Estimated by a model fitted to DFT

Compound  Method  Remark  Work of separation [J/m²]
Pr2O2S(01-11) (P-3m1) with a Ni3Ge(100) (Pm-3m) overlayer  ML-estimated r²SCAN+rVV10  this method failed a lab check: work of separation  1.76
Cu2O(110) (Pn-3m) with an InGaAs2(112) (P-4m2) [zincblende (110)] overlayer  ML-estimated r²SCAN+rVV10  -  1.31
LiYF4(112)–Re(0001) interface  ML-estimated r²SCAN+rVV10  this method failed a lab check: a work of adhesion's change between two substrates  0.6
Ti3O(0001) (P-31c) with a Mo2N(100) (I4_1/amd) overlayer  ML-estimated r²SCAN+rVV10  -  4.83